Q: What does ML-DD-RSH-CAM give for Be₅Na₂S₆ [P-4m2]?
A: The estimated band gap is 4.48 eV.

Q: What does ML-HSE06 give for Rb3U2PuS6 [C2/m]?
A: The estimated band gap is 0.53 eV.

Task: estimate the ML-HSE06 result for Nb₂Tl₃Na₈O₆F₉ [I4/mmm].
Answer: estimated band gap 2.86 eV

Task: estimate the ML-HSE06 result for TaZn₂AcN₄ [I-42m].
Answer: estimated band gap 2.63 eV